# Neural-network predictions for materials that may not exist (not first-principles results)

ML-r²SCAN run on Ni6Zr7S14 (P3) finished: compression modulus = 105 GPa
ML-r²SCAN run on CaHgO2 (P6_322) finished: compression modulus = 73 GPa
ML-r²SCAN+rVV10 run on Pd2BiSe (P-6m2) finished: compression modulus = 114 GPa
ML-r²SCAN run on Co3Ge21WC2S3 (P1) finished: compression modulus = 91 GPa